Approximate values: calculated results with some random noise added.

Next is a film of platinum(001) on indium oxide (110) (bixbyite type) (remark: this method failed a lab check: a work of adhesion's change between two substrates), where approximate r²SCAN+rVV10 puts the interfacial work of separation at 1.5 J m⁻².
For Pm-3m CsCl(100) on C2/c Y2SiO5(10-1), the interfacial work of separation expected from approximate r²SCAN+rVV10 is 0.6 J m⁻².
Within approximate r²SCAN+rVV10, the interfacial work of separation for a film of platinum(111) on gallium oxide (0001) (corundum type) (remark: this method failed a lab check: a work of adhesion's change between two substrates) comes to about 1.22 J m⁻².
The interfacial work of separation obtained with approximate r²SCAN+rVV10 for magnesium antimonide (0001) grown on Ba4Sb2O(101) is about 0.6 J m⁻².
The short answer is that the approximate r²SCAN+rVV10 interfacial work of separation for P63/mmc Ta4AlC3(0001) on P63/mmc WS2(0001) (remark: this method failed a lab check: work of separation) is 2.0 J m⁻².
Using approximate r²SCAN+rVV10, we find that the interfacial work of separation for Ga4GeO8(20-1) grown on lead iodide (0001) [4H polytype] is about 0.03 J m⁻².
The approximate r²SCAN+rVV10 functional places the interfacial work of separation for Pm-3m ScPt(111) on P63/mmc InSe(0001) (remark: this method failed a lab check: work of separation) at about 1.34 J m⁻².
Entry for tantalum(V) nitride (001) grown on barium molybdate (101): approximate r²SCAN+rVV10 interfacial work of separation = about 0.95 J m⁻².
